Estimates for ideal, clean interfaces

According to ML-predicted r2SCAN+rVV10, Pm-3n Nb3Sn(100) on P63/mcm Hf5Ge3(10-10) has a work of interfacial separation of 3.74 J/m2.
According to ML-predicted r2SCAN+rVV10, the orthorhombic Ag2BaSnS4(100)/β-PbF2(111) interface has a work of interfacial separation of 0.69 J/m2.
At the ML-predicted r2SCAN+rVV10 level, the cubic V3Ge(111)/cubic TiW(111) [bcc (111)] interface shows a work of interfacial separation of 4.97 J/m2.
According to ML-predicted r2SCAN+rVV10, the β′-NbRu(101)/rhombohedral SrNiF6(11-20) interface (remark: this method failed a lab check: work of separation) has a work of interfacial separation of 4.75 J/m2.
According to ML-predicted r2SCAN+rVV10, Ir(001) deposited on B2O3(01−11) (remark: this method failed a lab check: a work of adhesion's change between two substrates) has a work of separation (WoS) of 0.48 J/m2.
At the ML-predicted r2SCAN+rVV10 level, the tetragonal AlGaAs2(100) [zincblende (110)]/cubic Rb2PtCl6(110) interface shows a work of interfacial separation of 0.44 J/m2.
According to ML-predicted r2SCAN+rVV10, the bcc Li(110)/hexagonal MgB2(10-10) interface has a work of interfacial separation of 2.88 J/m2.
At the ML-predicted r2SCAN+rVV10 level, the C40 TaGe2(10-10)/cubic YH2(111) interface shows a work of interfacial separation of 2.02 J/m2.
At the ML-predicted r2SCAN+rVV10 level, the hexagonal Hf5Ge3(10-10)/monoclinic SrNb2O6(010) interface (remark: this method failed a lab check: work of separation) shows a work of interfacial separation of 2.34 J/m2.
According to ML-predicted r2SCAN+rVV10, the tetragonal FePd(101)/antifluorite Rh2P(111) interface has a work of interfacial separation of 2.95 J/m2.
According to ML-predicted r2SCAN+rVV10, the C49 ZrSi2(010)/hexagonal MgTe(10-10) interface (remark: this method failed a lab check: work of separation) has a work of interfacial separation of 1.11 J/m2.
According to ML-predicted r2SCAN+rVV10, the tetragonal Ta2Se(001)/cubic SrTl(110) interface has a work of interfacial separation of 0.82 J/m2.
At the ML-predicted r2SCAN+rVV10 level, the cubic ZrMo2(110)/B1 NaI(100) interface (remark: this method failed a lab check: work of separation) shows a work of interfacial separation of 0.84 J/m2.
At the ML-predicted r2SCAN+rVV10 level, the hexagonal LaCu2(10-11)/tetragonal MoO2(100) interface shows a work of interfacial separation of 1.99 J/m2.
According to ML-predicted r2SCAN+rVV10, the tetragonal ZrAl3(001)/fluorite-type NiSi2(111) interface has a work of interfacial separation of 2.45 J/m2.
According to ML-predicted r2SCAN+rVV10, the cubic Ir(111)/cubic Rb2SnCl6(111) interface (remark: this method failed a lab check: work of separation) has a work of interfacial separation of 0.47 J/m2.
According to ML-predicted r2SCAN+rVV10, the hexagonal TiB2(0001)/cubic TiC(100) interface has a work of interfacial separation of 4.76 J/m2.
At the ML-predicted r2SCAN+rVV10 level, Pd(001) deposited on W5Si3(101) (remark: this method has passed no lab check, and failed one on pairs that react) shows a work of separation (WoS) of 4.48 J/m2.
At the ML-predicted r2SCAN+rVV10 level, the rock-salt InTe(111)/cubic ZnS(110) interface (remark: this method failed a lab check: work of separation) shows a work of interfacial separation of 0.5 J/m2.
At the ML-predicted r2SCAN+rVV10 level, the tetragonal WB(001)/delafossite CuCrO2(1-102) interface (remark: this method failed a lab check: work of separation) shows a work of interfacial separation of 2.18 J/m2.
According to ML-predicted r2SCAN+rVV10, the tetragonal Hf2Si(001)/cubic SrMg(100) interface has a work of interfacial separation of 2.33 J/m2.
According to ML-predicted r2SCAN+rVV10, the orthorhombic Ag3Sn(001)/hexagonal LaCu2(0001) interface has a work of interfacial separation of 2.03 J/m2.
According to ML-predicted r2SCAN+rVV10, the rhombohedral RbSmSe2(10-14)/cubic CdF2(110) interface has a work of interfacial separation of 0.96 J/m2.
At the ML-predicted r2SCAN+rVV10 level, the TiSi2(001) [Fddd]/fcc Rh(111) interface shows a work of interfacial separation of 5.53 J/m2.
According to ML-predicted r2SCAN+rVV10, the cubic TaIr3(100)/rhombohedral NaTmS2(10-14) interface (remark: this method failed a lab check: work of separation) has a work of interfacial separation of 2.33 J/m2.
According to ML-predicted r2SCAN+rVV10, Fm-3m ScSb(100) on Fd-3m LaPt2(100) has a work of interfacial separation of 1.81 J/m2.
At the ML-predicted r2SCAN+rVV10 level, the MAX-phase Ti2AlN(0001)/hexagonal MoTe2(0001) interface (remark: this method failed a lab check: work of separation) shows a work of interfacial separation of 1.88 J/m2.
According to ML-predicted r2SCAN+rVV10, P4132 Ta3Al2C(110) on P21/c HfO2(10-1) (remark: this method failed a lab check: work of separation) has a work of interfacial separation of 2.3 J/m2.
According to ML-predicted r2SCAN+rVV10, the cubic Ge(100)/trigonal Te(10-10) interface has a work of interfacial separation of 0.83 J/m2.
At the ML-predicted r2SCAN+rVV10 level, the tetragonal CuAl2(211)/monoclinic TaTe2(20-1) interface shows a work of interfacial separation of 0.85 J/m2.
At the ML-predicted r2SCAN+rVV10 level, Bi(0001) on Ni2Si(101) (Co2Si structure) (remark: this method has passed no lab check, and failed one on pairs that react) shows a work of separation (WoS) of 1.48 J/m2.
At the ML-predicted r2SCAN+rVV10 level, the cubic Fe(110)/rhombohedral RbLuO2(10-14) interface (remark: this method failed a lab check: work of separation) shows a work of interfacial separation of 0.84 J/m2.